Surrogate-model predictions (not first-principles results).

[ML-r2SCAN+rVV10 with HSE06 band edges] Sb(0001) (R-3m)/Na3P(0001) (P6_3/mmc) interface (remark: this method failed a lab check): barrier height ΦBn = 0.56 eV
[ML-DFT-r2SCAN] Nb2CdBiPd2 (P-42m): E_f = -0.15 eV atom⁻¹
[ML-r2SCAN+rVV10] MgSnTeS (Pnma), (100) slab: VBM depth below vacuum = 5.03 eV
[ML-DFT-r2SCAN] interface between crystalline La and a-ZrO2, interfacial oxygen 4.5 nm⁻² (remark: a learned potential made the glass): unrelaxed interfacial separation energy per unit area = 4.42 J m⁻²
[ML-r2SCAN with HSE06 band edges] Sc3RuC4/BAs(110) (remark: this method failed a lab check): barrier height ΦBn = 1.40 eV
[ML-DFT-r2SCAN] amorphous Mo77B19Ti4 (remark: a learned potential made the glass): volumetric mass density = 9.12 g cm⁻³
[ML-DFT-r2SCAN] Sc8TiV7Si8 (Pm) (remark: without LO-TO splitting): top zone-centre optical mode = 388 1/cm
[ML-DFT-HSE06] Ga37As34 (P3m1): E_f = -0.41 eV atom⁻¹